Output of a DFT surrogate for real and hypothetical materials (not calculations)

Q: What does ML-r2SCAN+rVV10 give for an orthorhombic Sb2S3(100)/orthorhombic HfSi2(010) stack (remark: this method failed a lab check)?
A: The work of separation is 1.77 J m⁻².

Q: What does ML-r2SCAN with hybrid band edges give for an amorphous Y0.6B0.4O1.29N0.14/1L-MoS2 gate stack (remark: a learned potential made the glass; this method failed a lab check)?
A: The electron injection barrier is 3.32 eV.

Q: What does ML-r2SCAN+U and HSE06 give for MgV5O10 in P1?
A: The ε(0) is 17.2.

Q: What does ML-r2SCAN+rVV10 with HSE06 band edges give for hexagonal BN(0001) contacted by bcc Ta(110), lattice match 2 (remark: this method failed a lab check)?
A: The n-type barrier height is 2.39 eV.

Q: What does ML-r²SCAN give for a-Ti60Bi24Mo10W6 (remark: a learned potential made the glass; the modulus is about 15% above a fully relaxed glass's)?
A: The Young's modulus E is 79 GPa.

Q: What does ML-RPBE give for the (111) Fe56Al7La surface in Fm-3m?
A: The S adsorption energy (RPBE) is -2.44 eV.

Q: What does ML-r2SCAN+rVV10 give for a scheelite-type ZrGeO4(001)/orthorhombic BeSiN2(010) stack (remark: this method failed a lab check)?
A: The work of separation is 2.85 J m⁻².

Q: What does ML-r2SCAN with hybrid band edges give for an amorphous Nb0.7Si0.3N1.1/4H-SiC gate stack (remark: a learned potential made the glass; this method failed a lab check)?
A: The electron injection barrier is -0.34 eV.